Estimates, from a fitted model

Each compound, then its ML-estimated formation enthalpy [eV/atom]
LiRb2I3 | -1.6
AlBa2B2H13 | -0.37
LiFO4 (Pnma) | -0.9
In4Tm | -0.35
Zn2Si3O8 | -2.7
Nb0.928Pt0.072 (Im-3m, No. 229) | -0.13
Rh3Au | 0.09
Li2BeCl4 | -2.0
La3NbSe7 | -1.8
Fe2S1.8Se1.2O19.75H15.5 (P21/c, No. 14) | -1.2
AuI3 | -0.06
AgBI4 | -0.19
Ca2BeMoO6 | -2.9
Re3K2Na4Cl18 | -1.4
Ag3Ga15Tb2 | -0.29
MgSbSeI3 | -0.71
LiCsI2 | -1.6
Sr3Mg5Si8O24 | -3.3
Ti0.92Mg0.08O2 | -3.3
MoAl2F9 | -3.4
Fe7Si2 | -0.19
V2Sr3S8 | -1.6
Cs2GeTe3 | -0.80
Mg0.8Zn0.2O (P63mc) | -2.9